# Properties predicted by machine learning for possibly hypothetical materials (not calculations)

Compound & Symmetry & Case & Method & Remark & Result \\
\hline
TiSnO4 & P2/c & (111) surface & an ML model of the study of adsorption in HSE06 (starting from r²SCAN's structures) & - & adsorption energy of H by HSE06 -0.7 eV \\
amorphous Ge20Te73Se7 & - & - & ML-r²SCAN+rVV10 & a learned potential made the glass & density 5.4 g/cm³ \\